Values estimated by a neural network for materials that may not exist.

ML-r2SCAN+rVV10 with HSE06 band edges gives SrZrN2 (10-14)/InP (110) an E_v(SrZrN2) - E_v(InP) of 0.09 eV.
ML-DFT-r2SCAN predicts that Y2ScZn [P4mm] has a bulk modulus K of 52 GPa.
ML-r2SCAN+rVV10 with HSE06 band edges gives Sb_i in chalcopyrite GaSb0.5As0.5 (in the growth that favours it most) (remark: further charges may be stable) a midgap formation energy of 3.78 eV.
ML-DFT-r2SCAN gives SrCuIn5 [Pmn21] a modulus of elasticity in shear of 17.9 GPa.